Machine-learning estimates, not calculations

Pnma FeB(210) on Pnma SrNbO3(101)
functional: estimated r2SCAN+rVV10
work of separation W_sep: 2.69 J/m²

film of tetragonal TlInTe2(110) on tetragonal AgAlSe2(110)
functional: estimated r2SCAN+rVV10
work of separation W_sep: 0.81 J/m²

film of TiSi2(010) (Cmcm) on orthorhombic ZnSb(100)
functional: estimated r2SCAN+rVV10
remark: this method failed a lab check: work of separation
work of separation W_sep: 1.62 J/m²

film of fcc Cu(100) on Pu2C3-type Y2C3(100)
functional: estimated r2SCAN+rVV10
work of separation W_sep: 2.08 J/m²